Properties predicted by machine learning for known or invented materials (not first-principles results):

Calculations on amorphous Si81B15Al4 oxide with ML-r2SCAN+rVV10 (remark: a learned potential made the glass) yield a density (d) of 2.2 g/cm^3.